Machine-learning estimates, not calculations

compound, space group, case, method, remark, result
3C-silicon carbide, "F-43m, No. 216", chlorine incorporated on the carbon sublattice adjacent to potassium incorporated on the silicon sublattice (ClC–KSi), ML-estimated HSE06 hybrid DFT, shallow levels aren't counted, charge-state transition level (2+/+) under the CBM 1.6 eV
zinc-blende aluminum arsenide, -, phosphorus incorporated on the aluminum sublattice adjacent to the arsenic vacancy (PAl–VAs), surrogate HSE06 hybrid DFT, shallow levels aren't counted, charge-state transition level (0/−) under the CBM 0.64 eV
cubic zinc telluride, -, oxygen incorporated on the tellurium sublattice adjacent to silicon incorporated on the tellurium sublattice (OTe–SiTe), ML-HSE06 hybrid DFT, shallow levels aren't counted, charge-state transition level (0/2−) under the CBM 1.52 eV
rhombohedral lanthanum aluminate, -, gallium incorporated on the aluminum sublattice adjacent to carbon at an interstitial site (Ga(Al)–C(i)), ML-estimated HSE06 hybrid DFT, shallow levels aren't counted, charge-state transition level (0/−) under the CBM 1.49 eV
monoclinic zirconia, "P21/c, No. 14", boron incorporated on the zirconium sublattice adjacent to fluorine incorporated on the oxygen sublattice (BZr–FO), ML-HSE06 hybrid DFT, shallow levels aren't counted, charge-state transition level (0/−) under the CBM 0.27 eV
diamond cubic silicon, -, substitutional gold dopant adjacent to a substitutional palladium dopant (AuSi–PdSi), ML-HSE06 hybrid DFT, shallow levels aren't counted, charge-state transition level (0/−) under the CBM 0.54 eV
polar orthorhombic hafnium oxide, "Pca21, No. 29", manganese incorporated on the hafnium sublattice adjacent to tin incorporated on the hafnium sublattice (MnHf–SnHf), ML-HSE06 hybrid DFT, shallow levels aren't counted, charge-state transition level (−/2−) under the CBM 2.97 eV
zinc-blende ZnS, -, chlorine incorporated on the sulfur sublattice adjacent to yttrium incorporated on the zinc sublattice (ClS–YZn), estimated HSE06 hybrid DFT, shallow levels aren't counted, charge-state transition level (2+/0) under the CBM 0.76 eV